- orthorhombic V2U2Sc3Zr3Ge20 (Immm): ML-r2SCAN meta-GGA bulk elastic modulus 107 GPa